# Properties predicted by machine learning for materials that may not exist

ML-r2SCAN+rVV10 predicts that Fm-3m KCl(100) on P63/mmc BaNiO3(11-20) (remark: this method failed a lab check) has a W$_{sep}$ of 0.5 J m⁻².
ML-r2SCAN+rVV10 predicts that P-3m1 Ag2BaS2(0001) on F-43m GaAs(110) (remark: this method failed a lab check) has a W$_{sep}$ of 0.6 J m⁻².
ML-r2SCAN+rVV10 predicts that WSe$_2$(0001) (P6$_3$/mmc) on a Ta$_3$N$_5$(001) (Cmcm) substrate (remark: this method failed a lab check) has a W$_{sep}$ of 0.5 J m⁻².
ML-r2SCAN+rVV10 predicts that Rb$_2$PtS$_2$(001) (Immm) on a NaTmS$_2$(0001) (R$\bar{3}$m) substrate (remark: this method failed a lab check) has a W$_{sep}$ of 1.1 J m⁻².
ML-r2SCAN+rVV10 gives Fm-3m SrSe(100) on F-43m InAs(110) (remark: this method failed a lab check) a W$_{sep}$ of 0.4 J m⁻².
ML-r2SCAN+rVV10 gives Mg$_2$NF(001) (I4$_1$/amd) on a BaSnO$_3$(110) (Pm$\bar{3}$m) substrate (remark: this method failed a lab check) a W$_{sep}$ of 1.1 J m⁻².
ML-r2SCAN+rVV10 gives In(101) (I4/mmm) on a LaSe(100) (Fm$\bar{3}$m) substrate (remark: this method failed a lab check) a W$_{sep}$ of 1.1 J m⁻².
ML-r2SCAN+rVV10 predicts that Bi$_2$MoO$_6$(110) (Pca2$_1$) on a BaTiO$_3$(100) (Amm2) substrate (remark: this method failed a lab check) has a W$_{sep}$ of 1.2 J m⁻².